# Output of a DFT surrogate for materials that may not exist

ML-r²SCAN+rVV10 gives a (111)-oriented LiVCl6 surface (C2/c, #15) an ionization energy of 7.69 eV.
ML-HSE predicts that NaRbSnF6 (P312, #149) has a predicted band gap of 7.87 eV.
an ML model of the study of adsorption in HSE06+D4 (starting from r²SCAN's structures) predicts that the (110) surface of Ba6P2S3 (C2/m) has an adsorption energy of H by HSE06+D4 of -0.10 eV.
ML-r²SCAN predicts that GdNbB4 (Pbam) has an energy of formation of -0.70 eV/atom.
ML-r²SCAN+rVV10 with HSE06 band edges gives the ZrO2(001) (P42/nmc)/SrMg2As2(10-11) (P-3m1) interface a valence offset (film less substrate) of -4.41 eV.
ML-r²SCAN gives ordered ZnHf0.5Ti0.5N2 (Pc, #7) an electronic permittivity by r2SCAN of 7.37.
ML-r²SCAN+rVV10 with HSE06 band edges predicts that V(110) on BeO(11−20) (wurtzite structure) has an electron barrier of 4.69 eV.
ML-HSEsol predicts that Ga3Si2C2N3 (R3m) has an energy of formation of -0.55 eV/atom.